However they are worded, all statements below give machine-learned estimates of the named method's results, not calculations or measurements. Some random noise has been added.

The surrogate hybrid DFT (HSE06) data give the binding energy Eb for neutral defects (isolated defects minus complex) for a F–Ta defect pair (FSi–TaSi) in zinc blende SiGe (ordered arrangement of the alloy atoms) as about 2.2 eV.
Using surrogate hybrid DFT (HSE06), we find that the binding energy (positive if they attract) (between neutral defects) for Bi on O's site next to W on La's site in rhombohedral LaAlO3 (R-3c) is 3.56 eV.
For the pair binding energy (neutral defects, energy cost of separating the pair) for N_O–Li_In in InGaZnO4 (P2/m, an ordered alloy), the surrogate hybrid DFT (HSE06) value is about -0.1 eV.
Surrogate hybrid DFT (HSE06) puts the binding energy of the complex (> 0 is attractive) for neutral pair from neutral constituents for the complex formed by carbon at an interstitial site and platinum at an interstitial site (C_i–Pt_i) in molybdenite (MoS2) (P63/mmc) at 1.5 eV.
Using surrogate hybrid DFT (HSE06), we find that the binding energy of the complex for neutral pair from neutral constituents (isolated defects minus complex) for the Cd$_\text{Ge}$-Se$_\text{Ge}$ associate in zinc-blende Si$_{0.5}$Ge$_{0.5}$ (No. 216, an ordered alloy) is about 1.6 eV.
